Na$_3$Cu$_2$Cl$_7$ (I4/mmm); ML-r²SCAN+rVV10; formation enthalpy: -1.41 eV per atom